{"formula": "Cs2Nd2TiCr4Ga2O21", "sg": "C2/m", "case": "Cr vacancy", "xc": "ML-DD-RSH-CAM", "remark": "further charges may be stable; 4f levels left out", "acceptor ionization energy (0/-1) [eV]": 4.19}
{"formula": "ZnBe2Se3", "sg": "Cc", "case": "Li on Zn's site", "xc": "ML-hybrid DFT (HSE06)", "remark": "further charges may be stable", "acceptor ionization energy (0/-1) [eV]": 0.10}
{"formula": "Ba₃(CrO₃)As", "sg": "P6₃/mmc", "case": "O_As", "xc": "ML-DD-RSH-CAM", "remark": "further charges may be stable", "acceptor ionization energy (0/-1) [eV]": 1.70}
{"formula": "calcium molybdenum oxide", "sg": "I4₁/a", "case": "C_O", "xc": "ML-r2SCAN with HSE06 band edges", "remark": "further charges may be stable", "acceptor ionization energy (0/-1) [eV]": 3.59}